Rough figures, taken from calculations and perturbed at random.

At the approximate DFT (r2SCAN) level, the upper bound to the energy barrier for migration in three dimensions for vacancy-assisted diffusion of substitutional La on Ti sites in anatase TiO2 (net charge -5) is about 2.4 eV.
If you need the energy at the As site in bulk In0.25Ga0.75As relative to the main interface site for O in place of As at the interface of In0.25Ga0.75As on GaAs(001) (1.56×10¹⁴ per cm²), approximate DFT (r2SCAN) gives -0.06 eV.
Here the electron injection barrier for a hexagonal NbAu2 (11-20)/orthorhombic MoO3 (100) stack (remark: this method failed a lab check: a barrier's change between two metals on one substrate) is given by approximate r²SCAN+rVV10 with HSE06 band edges as 0.18 eV.
Here the migration barrier in the (0 0 1) plane for vacancy-assisted diffusion of substitutional S on O sites in rutile GeO2 (doubly positive) is given by approximate DFT (r2SCAN) as about 2.06 eV.
Next is a pair made of N at the O position and Si at the Hf position in monoclinic HfO2, where approximate DFT (r2SCAN) puts the (2+/1-) CTL above the VBM at about 1.24 eV.
The approximate dielectric-dependent hybrid with spin–orbit coupling functional places the conduction band discontinuity ΔEc (positive if higher in the second layer) for the β-AlGaO3/β-Al0.5Ga1.5O3 heterojunction, strained to β-AlGaO3 (001) at -0.7 eV.
Within the approximate DFT (r2SCAN) approximation, the dopant energy at the interface relative to that in bulk Si0.5Ge0.5 for interfacial O_i in Si0.5Ge0.5/Si(110) (1.19×10¹⁴ per cm²) (remark: the alloy is an ordered stand-in) takes the value about 0.0 eV.
Approximate DFT (r2SCAN) | Fe_Ga or Fe_In at the In0.5Ga0.5P/GaAs(001) interface (1.56×10¹⁴ per cm²) | change in the band discontinuities ΔEv and ΔEc (In0.5Ga0.5P minus GaAs) | 0.0 eV
With exchange and correlation described by approximate r²SCAN+rVV10 with HSE06 band edges, the valence band discontinuity ΔEv (positive if higher in the bottom layer) for BN on GeI2 (remark: this method failed a lab check: barrier for holes) is about 0.3 eV.
With exchange and correlation described by approximate r²SCAN+rVV10 with HSE06 band edges, the conduction band discontinuity ΔEc (positive if higher in the top layer) for the 2D heterostructure CH/MoTeS (remark: unreliable, as it has next to no gap) is about 3.7 eV.
As for a vacancy of Zr next to interstitial H in ZrSiO4 (I41/amd) (remark: the host may rearrange around v_Zr–H_i(+1)), the (1+/1-) CTL below the CBM with approximate hybrid DFT (HSE06) comes out at about 4.79 eV.
The approximate DFT (r2SCAN) prediction for the barrier to long-range migration in three dimensions of Ag_i migration in tetragonal SrTiO3 (doubly positive, unpaired electrons: 1) is about 2.37 eV.
For the hole injection barrier for the interface between Lu3Si5 and Si (111), with segregated B (remark: this method failed its lab check), the approximate r²SCAN with HSE06 band edges value is about 0.92 eV.
Q: What is the approximate hybrid DFT (HSE06) metastable (1+/0) CTL below the CBM for a pair made of a F interstitial defect and a F interstitial defect in wurtzite GaN (P63mc) (remark: the host may rearrange around F_i–F_i(+1); the host may rearrange around F_i–F_i(0))? A: 1.31 eV.
